orthorhombic EuInO₃ in Pnma, T/K = 300; ML-r2SCAN+U; κ_lat without phonon-isotope scattering: 4.4 W/m·K
Na(110) in contact with quartz-structured SiO₂(0001); ML-r2SCAN+rVV10 with HSE06 band edges; n-type Schottky barrier height: 0.83 eV
amorphous S-Ge-Te-As (27 at.% Ge, 17 at.% Te and 8 at.% As, balance S); ML-DFT-HSE06 (remark: a learned potential made the glass); predicted band gap excluding tail states: 2.16 eV
orthorhombic La₂AlGe in Amm2, (001) slab; an ML model of the study of adsorption in HSE06 (starting from r2SCAN's structures); hybrid-DFT (HSE06) adsorption energy for *F: -2.47 eV
amorphous tantalum titanium oxide (Ti/(Ta+Ti) = 0.38); ML-r2SCAN+rVV10 (remark: a learned potential made the glass); modulus of elasticity in tension: 98 GPa
Si–AlₓGa₁₋ₓAs (x = 0.1875) heterointerface, strained to GaAs (001); ML-HSE06 with spin–orbit coupling (remark: this method failed a lab check); VBO (Si relative to Al₀.₁₈₇₅Ga₀.₈₁₂₅As): 0.01 eV
rhombohedral Zr₃Ru₄In in R3̄m, (112̄0) slab; ML-DFT-r2SCAN; surface energy σ: 2.18 J/m^2
amorphous Ge-Se-Bi (44 at.% Se and 12 at.% Bi, balance Ge); ML-DFT-r2SCAN (remark: a learned potential made the glass); low-frequency dielectric constant: 24.0
cubic Na₂O(111)/tetragonal CdZnTe₂(100) [zincblende (110)]; ML-r2SCAN+rVV10 (remark: this method failed a lab check); work of separation: 0.24 J/m^2
Pd(111) in contact with HfGeO₄(001); ML-r2SCAN+rVV10 with HSE06 band edges; n-type Schottky barrier height: 2.34 eV
monoclinic NbSeIBr₂ in C2; ML-r2SCAN+rVV10; effective mass (holes): 1.93 m_0
monolayer WSSe (Se side down) on Mg(0001); ML-r2SCAN+rVV10; work of separation without relaxation: 0.38 J/m^2
In2AlAs3 in C2; ML-HSEsol (remark: without LO-TO splitting); highest optical phonon frequency at Γ: 361 cm⁻¹
two-layer ScHf₃; ML-r2SCAN+rVV10 (remark: this method failed a lab check); work of separation: 0.381 J/m^2
tetragonal Ti₂WGa in P4/mmm; ML-r2SCAN+rVV10; enthalpy of formation: -0.35 eV per atom
trigonal TiNb₂Te₆ in P3̄1m; ML-r2SCAN+D4; predicted energy gap: 0.00 eV